Properties predicted by machine learning for known or invented materials (not simulated directly):

compound & theory & remark & Schottky barrier to the conduction band [eV] \\
\hline
cubic HfRu(110) on top of monoclinic PbTi$_3$O$_7$(001) & ML-r2SCAN+rVV10 with HSE06 band edges & this method failed a lab check & 0.56 \\
R3m NiS(02-21) on C2/m As2Te3(100) & ML-r2SCAN+rVV10 with HSE06 band edges & this method failed a lab check & 0.34 \\
Im-3m Li(110) on P3121 AlAsO4(0001) & ML-r2SCAN+rVV10 with HSE06 band edges & this method failed a lab check & 0.48 \\
Fm-3m NbN(100) on F-43m Li2AgSb(100) & ML-r2SCAN+rVV10 with HSE06 band edges & this method failed a lab check & 0.91 \\
Cmcm ZrSi2(010) on I4/mmm SnF4(001), fit 2 & ML-r2SCAN+rVV10 with HSE06 band edges & this method failed a lab check & 0.01 \\
hexagonal Er(0001) on top of TiO$_2$(110) (P4$_2$/mnm), fit 4 & ML-r2SCAN+rVV10 with HSE06 band edges & this method failed a lab check; 4f levels left out & 0.31 \\
cubic VRh$_3$(110) on top of tetragonal ZnF$_2$(100) & ML-r2SCAN+rVV10 with HSE06 band edges & this method failed a lab check & 1.64 \\
P6/mmm ThIr5(10-10) on Fm-3m K2S(111), fit 3 & ML-r2SCAN+rVV10 with HSE06 band edges & this method failed a lab check & 0.73 \\
orthorhombic Ir$_3$Si$_4$(100) on top of cubic BN(110) & ML-r2SCAN+rVV10 with HSE06 band edges & this method failed a lab check & 2.73 \\
cubic Au(111) on top of triclinic Te$_3$SeO$_8$(001) & ML-r2SCAN+rVV10 with HSE06 band edges & this method failed a lab check & 1.50 \\
cubic Fe$_3$Al(100) on top of rhombohedral NaScO$_2$(10$\bar{1}$4), fit 2 & ML-r2SCAN+rVV10 with HSE06 band edges & this method failed a lab check & 1.68 \\
monoclinic NbAs$_2$(10$\bar{1}$) on top of cubic BN(100), fit 2 & ML-r2SCAN+rVV10 with HSE06 band edges & this method failed a lab check & 3.53 \\
P6/mmm YSi2(10-10) on Ia-3 Dy2O3(110) & ML-r2SCAN+rVV10 with HSE06 band edges & this method failed a lab check; 4f levels left out & 1.47 \\
Im-3m Nb(111) on R-3m YOF(0001) & ML-r2SCAN+rVV10 with HSE06 band edges & this method failed a lab check & 1.94 \\
tetragonal YSi$_2$(103) on top of SiC(110) (F$\bar{4}$3m) & ML-r2SCAN+rVV10 with HSE06 band edges & this method failed a lab check & 0.52 \\
orthorhombic Mo$_2$C(010) on top of hexagonal Li$_3$As(10$\bar{1}$0) & ML-r2SCAN+rVV10 with HSE06 band edges & this method failed a lab check & -0.10 \\